Rough figures, taken from calculations and perturbed at random

We ran approximate hybrid DFT (HSE06) on a nearest-neighbor C_B–S_N pair in BN (boron nitride) (F-43m) (remark: C_B–S_N can rearrange into a lower defect) and found that its association energy (positive = bound) for C_B¹⁺ + S_N¹⁺ ⇌ (C_B-S_N)²⁺ is -0.53 eV. When a nearest-neighbor Al_Hf–Va_O pair in monoclinic hafnia (P2_1/c) is calculated with approximate hybrid DFT (HSE06), the association energy (positive = bound) for Al_Hf¹⁻ + Va_O⁰ ⇌ (Al_Hf-Va_O)¹⁻ is -0.05 eV. When a nearest-neighbor Sc_Hf–Y_Hf pair in ordered Hf0.5Zr0.5O2 (Pc) (ordered mixed crystal) is calculated with approximate hybrid DFT (HSE06), the association energy (positive = bound) for neutral defects is 1.19 eV. We ran approximate hybrid DFT (HSE06) on a nearest-neighbor Ga_Si–Si_i pair in Si (silicon) (remark: Ga_Si–Si_i(+1) has rearranged away from the named sites) and found that its association energy (positive = bound) for neutral defects is 1.55 eV. When a nearest-neighbor Be_Al–Zr_Al pair in AlN (aluminum nitride) is calculated with approximate hybrid DFT (HSE06), the association energy (positive = bound) for Be_Al⁰ + Zr_Al¹⁺ ⇌ (Be_Al-Zr_Al)¹⁺ is 0.4 eV. We ran approximate hybrid DFT (HSE06) on a nearest-neighbor P_Si–F_i pair in 4H-silicon carbide (P6_3mc) and found that its association energy (positive = bound) for Fermi energy at the conduction band edge is -0.33 eV. We ran approximate hybrid DFT (HSE06) on a nearest-neighbor C_O–Hf_Al pair in corundum (aluminum oxide) and found that its association energy (positive = bound) for C_O²⁻ + Hf_Al¹⁺ ⇌ (C_O-Hf_Al)¹⁻ is 1.73 eV. We ran approximate hybrid DFT (HSE06) on a nearest-neighbor Ca_Ga–Sc_Ga pair in GaN (gallium(III) nitride) and found that its association energy (positive = bound) for Ca_Ga⁰ + Sc_Ga⁰ ⇌ (Ca_Ga-Sc_Ga)⁰ is -0.09 eV.